# Learned estimates of DFT results for possibly hypothetical materials (not simulated directly)

We ran ML-HSE on the (110) surface of Al2Ga6Sb3As5 (I-42m) (from the bulk band edges) and found that its IP is 5.10 eV.

When a NiGe(101) contact to Ag2SO4(011) is calculated with ML-r2SCAN+rVV10 with HSE06 band edges (remark: this method failed a lab check), the electron injection barrier is 1.25 eV.

When La3YRu2 (C2/m) is calculated with ML-r²SCAN, the ωp is 2.37 eV.

We ran ML-r²SCAN on HfGe7O16 (No. 1) and found that its incompressibility is 20.9 GPa.

When amorphous Sb28S69Bi3 is calculated with ML-r2SCAN+rVV10 (remark: a learned potential made the glass), the elastic modulus is 19.1 GPa.

When a (111) slab of ZrMoMn4 (No. 216) is calculated with ML-GGA-PBEsol, the surface formation energy is 2.99 J m-2.

We ran ML-r2SCAN+rVV10 with HSE06 band edges on a Nb5Si3(110) contact to Mg3P2(110) (remark: this method failed a lab check) and found that its electron injection barrier is 0.33 eV.

We ran ML-r2SCAN, quasi-harmonic to first order on Na2BeAg4O4 (No. 15) and found that its mean linear thermal expansion coefficient at room temperature from r2SCAN is 13.7 10⁻⁶/K.